the interface between crystalline Hf3ZrC4 and a-HfSiO4, with 2 O/nm² at the interface was studied in ML-r²SCAN (remark: a learned potential made the glass), where its ideal work of separation with unrelaxed surfaces equals 2.30 J/m^2.